Machine-learning estimates, not calculations

## FeAl3Si2(001) grown on CsCl(110)
ML-r2SCAN+rVV10 results
remark: this method failed a lab check: work of separation
work of separation: 0.6 J/m²

## ScB2(10-11) grown on Tb(10-11)
ML-r2SCAN+rVV10 results
work of separation: 2.6 J/m²